formula & symmetry & theory & Im ε_inter at ħω = 0.5 eV \\
\hline
MnTiVS4 & Cm & ML-r2SCAN meta-GGA & 11.1 \\
Y3GeC & Pm-3m & ML-r2SCAN meta-GGA & 2.55 \\
CaLaY2Os4 & P2/m & ML-r²SCAN+rVV10 & 52 \\
PtCuAl & C2/m & ML-r2SCAN meta-GGA & 54 \\
Ca3V2N4 & Imma & ML-r2SCAN meta-GGA & 18.6 \\
La2Cu15As2 & R-3m & ML-r2SCAN meta-GGA & 100 \\
ScPt2 & I4/mmm & ML-r2SCAN meta-GGA & 15.6 \\
Pd4In5Zn & P4/mmm & ML-r2SCAN meta-GGA & 76 \\
RuCu2Al3 & P4/mmm & ML-r2SCAN meta-GGA & 32.2 \\
Y6ScIn4FeO8 & Pm & ML-r2SCAN meta-GGA & 10.6 \\
SrPd2 & Imma & ML-r2SCAN meta-GGA & 28.1 \\
LaY6Al2 & C2/m & ML-r2SCAN meta-GGA & 54 \\
CaLaY2Ga4 & P2/m & ML-r²SCAN+rVV10 & 22.8 \\
NbRhAs2 & Pnma & ML-r2SCAN meta-GGA & 54 \\
BaZnGe & P-6m2 & ML-r2SCAN meta-GGA & 5.3 \\
HfGa2Sb & Amm2 & ML-r²SCAN+rVV10 & 55 \\
AgGa7Al3 & P3m1 & ML-r2SCAN meta-GGA & 214 \\
Mn2Ga2Sn & C2/m & ML-r2SCAN meta-GGA & 60 \\
Ba2Pd6P & I422 & ML-r2SCAN meta-GGA & 33.4 \\
Ag2Au6Si & P-62m & ML-r2SCAN meta-GGA & 100 \\
LaAg3Sn2 & C2/m & ML-r2SCAN meta-GGA & 51 \\
SrLaMg2Ni & P4/mmm & ML-r2SCAN meta-GGA & 36.7 \\
NiPdPtGa & Pmmm & ML-r2SCAN meta-GGA & 37.1 \\
Mg5In3Sn5Au44 & C2/m & ML-r2SCAN meta-GGA & 140 \\